Estimated by a model fitted to DFT

ML-r2SCAN+rVV10 predicts that Fdd2 Ag2O3(110) on Pnma GaO2H(100) has a work of separation per unit area of 0.75 J/m2.
ML-r2SCAN+rVV10 predicts that P-4m2 InGaSb2(100) [zincblende (110)] on Fm-3m SrTe(100) has a work of separation per unit area of 0.32 J/m2.
ML-r2SCAN+rVV10 predicts that Fm-3m SnF3(110) on Fm-3m Mg2Sn(110) has a work of separation per unit area of 1.84 J/m2.
ML-r2SCAN+rVV10 gives ThRh3(100)/Ba2OTe(001) (remark: this method failed a lab check: work of separation) a work of separation per unit area of 1.44 J/m2.